KVTeO6 in #62 was studied in ML-DD-r2SCANH with spin-orbit coupling, where its estimated band gap equals 4.87 eV.
CsTlW2O8 in P-1 was studied in ML-HSE06, where its estimated band gap equals 3.90 eV.
Within ML-HSE06+D3, RbTmTi2O6 in #31 (remark: 4f levels left out) is found to have an estimated band gap of 4.05 eV.
Within ML-HSE06, ScInMo2N6 in P-1 is found to have an estimated band gap of 2.12 eV.
Within ML-HSE06, As4TeS5 in #8 is found to have an estimated band gap of 1.46 eV.
Within ML-HSE06, NaCoCl3 in #61 is found to have an estimated band gap of 4.50 eV.
Nb7W4ReO32 in P1 was studied in ML-DD-r2SCANH with spin-orbit coupling, where its estimated band gap equals 1.65 eV.
Within an ML model of an optimally tuned hybrid with spin-orbit coupling, ScNbCl8 in #5 is found to have an estimated band gap of 4.61 eV.